Machine-learning estimates, not calculations

At the ML-r²SCAN+rVV10 level, P63/mmc Sr(10-10) on P6/mmm LaCu2(0001) shows a work of interfacial separation of 2.22 J/m^2.

At the ML-r²SCAN+rVV10 level, Mo$_{2}$B(001)/YZn(100) shows a work of interfacial separation of 3.97 J/m^2.

At the ML-r²SCAN+rVV10 level, Hf$_{5}$Ge$_{3}$(10-10)/LaPt$_{2}$(110) shows a work of interfacial separation of 3.5 J/m^2.

According to ML-r²SCAN+rVV10, the TaB(101)–Cu(111) interface (remark: this method has passed no lab check, and failed one on pairs that react) has a work of separation (WoS) of 3.3 J/m^2.

At the ML-r²SCAN+rVV10 level, Pbam Y4C5(010) on R-3m BaGeF6(11-20) (remark: this method failed a lab check: work of separation) shows a work of interfacial separation of 0.91 J/m^2.

At the ML-r²SCAN+rVV10 level, Ta$_{2}$Si(112)/InGaO$_{3}$(10-12) (remark: this method failed a lab check: work of separation) shows a work of interfacial separation of 2.84 J/m^2.

According to ML-r²SCAN+rVV10, LaCu$_{2}$(0001)/Mg$_{2}$Si(111) (remark: this method failed a lab check: work of separation) has a work of interfacial separation of 1.97 J/m^2.

According to ML-r²SCAN+rVV10, hexagonal CdS(0001)B/CaBr$_{2}$(100) has a work of interfacial separation of 0.45 J/m^2.

According to ML-r²SCAN+rVV10, C2/m Sr2Ru3O10(10-1) on P4/mmm TaRu(101) has a work of interfacial separation of 4.94 J/m^2.

According to ML-r²SCAN+rVV10, Ag(111) on Y2SiO5(−111) (X2 oxyorthosilicate structure) (remark: this method failed a lab check: a work of adhesion's change between two substrates) has a work of separation (WoS) of 0.8 J/m^2.

According to ML-r²SCAN+rVV10, Pc Ag2ZnSiO4(010) on Cmc21 Gd3GaO6(110) has a work of interfacial separation of 1.86 J/m^2.

At the ML-r²SCAN+rVV10 level, Pm-3m LuMg(110) on I4/mmm In(101) shows a work of interfacial separation of 2.07 J/m^2.

At the ML-r²SCAN+rVV10 level, YB$_{6}$(111)/Cd(0001) shows a work of interfacial separation of 0.93 J/m^2.

According to ML-r²SCAN+rVV10, Pbam Ru5Si3(010) on I41/amd Sn(110) has a work of interfacial separation of 2.86 J/m^2.

At the ML-r²SCAN+rVV10 level, Pmmn Cu3Ge(100) on Pm-3m RuAl(110) shows a work of interfacial separation of 3.37 J/m^2.

According to ML-r²SCAN+rVV10, YH$_{2}$(111)/CuS(0001) has a work of interfacial separation of 3.32 J/m^2.

According to ML-r²SCAN+rVV10, P63/mmc ScTe(10-10) on R-3m Ge4As2Te7(0001) (remark: this method failed a lab check: work of separation) has a work of interfacial separation of 0.32 J/m^2.

At the ML-r²SCAN+rVV10 level, CaNb$_{2}$O$_{6}$(100)/CsS(011) shows a work of interfacial separation of 0.93 J/m^2.

According to ML-r²SCAN+rVV10, ErMg(100)/ErAs(100) has a work of interfacial separation of 1.98 J/m^2.

According to ML-r²SCAN+rVV10, Ta$_{6}$S(001)/Ta$_{3}$N$_{5}$(001) (remark: this method failed a lab check: work of separation) has a work of interfacial separation of 4.32 J/m^2.

According to ML-r²SCAN+rVV10, tetragonal GeO$_{2}$(100)/PbBrF(001) has a work of interfacial separation of 0.2 J/m^2.

According to ML-r²SCAN+rVV10, Ag$_{3}$Sn(100)/Fe$_{4}$N(111) has a work of interfacial separation of 2.86 J/m^2.

At the ML-r²SCAN+rVV10 level, Ag(001) on Si-ended Ti3SiC2(0001) (312 MAX structure) (remark: this method has passed no lab check, and failed one on pairs that react) shows a work of separation (WoS) of 2.25 J/m^2.

According to ML-r²SCAN+rVV10, P63/mmc Tc(10-10) on Pnma SrCaSi(001) (remark: this method failed a lab check: work of separation) has a work of interfacial separation of 2.39 J/m^2.